Machine-learning estimates, not calculations

| formula | method | remark | W_sep [J m⁻²] |
|---|---|---|---|
| Pd2Ge(10-10)/TiSi2(010) (Fddd) | ML-estimated r²SCAN+rVV10 | - | 3.04 |
| Pt(111) on MoB(110) (α-MoB structure) | ML-estimated r²SCAN+rVV10 | this method has passed no lab check, and failed one on pairs that react | 4.34 |
| CuAu(101) on Mo2N(001) (anti-anatase structure) | ML-estimated r²SCAN+rVV10 | this method has passed no lab check, and failed one on pairs that react | 2.79 |
| FeNi3(100)/WC(10-10) | ML-estimated r²SCAN+rVV10 | - | 5.09 |
| Nb3B2(111)/Ni2Ge(101) | ML-estimated r²SCAN+rVV10 | - | 4.25 |
| ScSb(100)/Cu3Al(021) | ML-estimated r²SCAN+rVV10 | - | 1.76 |
| TaSb2(20-1)/Ca(100) | ML-estimated r²SCAN+rVV10 | - | 1.87 |
| body-centered cubic W(110)/In4Sn3O12(001) | ML-estimated r²SCAN+rVV10 | this method failed a lab check: work of separation | 2.96 |
| I4/mmm Sr3Ti2O7(001) on P6/mmm Li3N(11-20) | ML-estimated r²SCAN+rVV10 | - | 1.03 |
| P-3m1 Ni2In3(10-10) on Cmcm Ca3VN3(010) | ML-estimated r²SCAN+rVV10 | this method failed a lab check: work of separation | 1.34 |
| Ba3W2O9(01-12)/BaMgF4(010) | ML-estimated r²SCAN+rVV10 | - | 0.67 |
| BaF2(111)–Sc(0001) interface | ML-estimated r²SCAN+rVV10 | this method failed a lab check: a work of adhesion's change between two substrates | 0.93 |